Estimates, from a fitted model

Sample: MnAlTlSe4. Known ML-estimated fundamental band gap: 1.7 eV.
Bear in mind that Nd0.5Ce0.5Rh3C has an ML-estimated thermal expansion coefficient of 9.8 ×10⁻⁶ K⁻¹.